- SrCu6O4 in #60: ML-r2SCAN+U magnetic energy difference ΔE = E_other − EFM (lowest-energy other order) -21 meV per magnetic atom